Estimates, from a fitted model

For each compound: ML-estimated static dielectric constant ε_s; ML-estimated band gap E_g [eV]; ML-estimated coefficient of linear thermal expansion [10⁻⁶/K]; ML-estimated highest Γ-point phonon frequency [wavenumbers]
SrHf0.62Ti0.38O3 (Pm-3m) = 69 3.6 7.8 774
Ca4Sc3YO10 = 18.3 5.5 10 707
tetragonal Ba1.4Sr0.6TbCe0.018NbO6.04 (I4/m) = 37.6 3.8 9 795
KGaS2 = 8.5 3.7 20 394
Bi0.4Tl0.6MnO3 = 29.2 1.2 10 628
orthorhombic Ti0.25Zr0.25Hf0.225Ta0.025Sn0.25O2 (Pbcn) = 27.3 3.6 5.9 801
CoSnLa2O6 = 19.7 2.2 11 667
KN2H5 = 5.4 4.1 27 3522
Na6PO5Cl = 7.0 5.3 26 953
Ge4Sb2O13 = 11.4 4.1 5.4 864
TaY2LaBa2O9 = 26.8 4.4 10 744
Sn5ZnMn2Sr4O17 = 14.6 2.9 10 755
Mn3Sr2O8 = 13.2 1.7 9 662
ZnTaLiO4 = 14.8 4.3 12 805
PdNiF6 = 5.2 2.6 16 586
Sc2Se2S = 19.9 1.7 12 321